# Approximate values from a learned model for materials that may not exist

According to ML-DFT-r2SCAN, TaTi on amorphous SiO2 (remark: a learned potential made the glass) has an unrelaxed interfacial separation energy per unit area of 3.15 J m⁻².
According to ML-DFT-r2SCAN, amorphous SiO2/HfO2 with an oxide layer of 50% Ga and 50% Gd (remark: a learned potential made the glass; this method failed a lab check; the HfO2 is largely crystalline) has a ΔVt of -0.207 V.
According to ML-DFT-r2SCAN, Hf4BeGaB (space group Pmma) has a formation energy from the elements of -0.43 eV per atom.
At the ML-DFT-r2SCAN level, Ca2B5Ir2Os (space group C2, no. 5) shows a formation energy from the elements of -0.50 eV per atom.
At the ML-DFT-HSE06 level, InGaAlSb3 (space group Imm2) shows a predicted energy band gap of 0.93 eV.
According to ML-DFT-r2SCAN, a neutral Y vacancy in Y3Si6N11 (space group P4bm) (Y-rich) has an E_f of 9.77 eV.
At the ML-r2SCAN+rVV10 level, amorphous Hf–Ta–Sr–O (13.7 at.% Hf, 11.7 at.% Ta, 8.9 at.% Sr and 65.6 at.% O) (remark: a learned potential made the glass) shows a formation energy E_f of -3.43 eV per atom.
According to ML-DFT-r2SCAN, Ti8AlGe2 (titanium aluminum germanide) (space group C2/m, no. 12) has a ħω_p of 1.42 eV.
At the ML-DFT-r2SCAN level, Y3O4Cl (space group Cmcm, no. 63) (remark: without LO-TO splitting) shows an ω_max(Γ) of 600 1/cm.
At the ML-DFT-r2SCAN level, MgCo6AsP3 (space group Amm2, no. 38) shows a mean linear CTE at 300 K of 10.9 ×10⁻⁶ K⁻¹.
According to ML-r2SCAN+rVV10, a film of hexagonal NiSb(10-11) on monoclinic YNbO4(010), coincidence cell 2 (remark: this method failed a lab check) has a W_sep of 0.81 J m⁻².
At the ML-DFT-r2SCAN level, Pt2Sn3 on diamond(001) shows a γ_int of 4.48 J m⁻².
At the ML-r2SCAN with HSE06 band edges level, Zr5Ge3 deposited on c-BN(001) (remark: this method failed a lab check) shows an E_c − E_F at the interface of 3.18 eV.
At the ML-r2SCAN with HSE06 band edges level, Mg_Sc in scandium(III) selenide (space group Fddd, no. 70) (in the growth regime where the defect forms most readily) (remark: further charges may be stable) shows a formation energy ΔE_f with the Fermi level at the center of the bandgap of 0.22 eV.
According to ML-r2SCAN+rVV10, amorphous Al36La28Si24Sc12 oxide (remark: a learned potential made the glass) has a formation energy E_f of -3.41 eV per atom.
At the ML-r2SCAN+rVV10 level, amorphous Al32Y30Ta21N17 oxide (remark: a learned potential made the glass) shows a mass density of 5.40 g cm⁻³.